Estimates for ideal, clean interfaces

When tetragonal Cu2HgSiTe4(110) covered by monoclinic As2S3(010) is calculated with estimated r2SCAN+rVV10, the ideal work of separation (W_sep) is 0.37 J/m^2.

We ran estimated r2SCAN+rVV10 on orthorhombic RuP2(010) covered by cubic V3Sb(100) (remark: this method failed a lab check: work of separation) and found that its ideal work of separation (W_sep) is 3.16 J/m^2.